Estimates for ideal, clean interfaces

- film of Co$_2$B(101) (I4/mcm) on BN(0001) (P6$_3$/mmc): surrogate r²SCAN+rVV10 (remark: this method failed a lab check: work of separation) interfacial work of separation 0.4 J m⁻²
- film of GaPO$_4$(10$\bar{1}$2) (P3$_1$21) on Sr$_4$As$_2$O(001) (I4/mmm): surrogate r²SCAN+rVV10 interfacial work of separation 1.79 J m⁻²
- film of Cu(111) (Fm$\bar{3}$m) on Ba$_5$Ta$_4$O$_{15}$(0001) (P$\bar{3}$m1): surrogate r²SCAN+rVV10 (remark: this method failed a lab check: work of separation) interfacial work of separation 0.47 J m⁻²
- Pnnm CuSe2(010) on R-3m BaGeF6(01-12): surrogate r²SCAN+rVV10 (remark: this method failed a lab check: work of separation) interfacial work of separation 0.3 J m⁻²
- P6/mmm YSi2(11-20) on Pnma Ca2Sn(100): surrogate r²SCAN+rVV10 (remark: this method failed a lab check: work of separation) interfacial work of separation 1.03 J m⁻²
- film of NbAs$_2$(001) (C2/m) on Nb$_2$Se(100) (C2/m): surrogate r²SCAN+rVV10 interfacial work of separation 2.73 J m⁻²
- NiAl(110) coating on LaScO$_3$(010): surrogate r²SCAN+rVV10 (remark: this method failed a lab check: a work of adhesion's change between two substrates) interfacial work of separation 1.5 J m⁻²
- film of ScSi(010) (Cmcm) on K$_2$S(110) (Fm$\bar{3}$m): surrogate r²SCAN+rVV10 (remark: this method failed a lab check: work of separation) interfacial work of separation 0.63 J m⁻²
- Cu(111) on Ta-ended TaN(10−12) (tungsten carbide structure): surrogate r²SCAN+rVV10 (remark: this method has passed no lab check, and failed one on pairs that react) interfacial work of separation 3.73 J m⁻²
- cubic Rb₂PtCl₆(110)/cubic ZnSe(110): surrogate r²SCAN+rVV10 interfacial work of separation 0.19 J m⁻²
- P6/mmm YGa2(0001) on Pnma Pt2Ge3(100): surrogate r²SCAN+rVV10 interfacial work of separation 3.32 J m⁻²
- CuPd(110) on O-ended PdCoO2(0001) (delafossite structure): surrogate r²SCAN+rVV10 (remark: this method has passed no lab check, and failed one on pairs that react) interfacial work of separation 2.92 J m⁻²
- film of PrH$_2$(111) (Fm$\bar{3}$m) on Al(100) (Fm$\bar{3}$m): surrogate r²SCAN+rVV10 interfacial work of separation 1.37 J m⁻²
- film of WC(10$\bar{1}$1) (P$\bar{6}$m2) on MoO$_2$(10$\bar{1}$) (P2$_1$/c): surrogate r²SCAN+rVV10 interfacial work of separation 2.68 J m⁻²
- I41md NbP(101) on Pm-3m RbCaF3(100): surrogate r²SCAN+rVV10 (remark: this method failed a lab check: work of separation) interfacial work of separation 0.84 J m⁻²
- film of HfSe$_3$(001) (P2$_1$/m) on Mg$_2$Si(111) (Fm$\bar{3}$m): surrogate r²SCAN+rVV10 interfacial work of separation 0.82 J m⁻²